Surrogate-model predictions

interface between Pt (111) and TaN-terminated ε-Fe2N-structured Ta2N (10−11) by ML-r2SCAN+rVV10 (remark: this method has passed no lab check, and failed one on pairs that react) => separation work 3.9 J/m2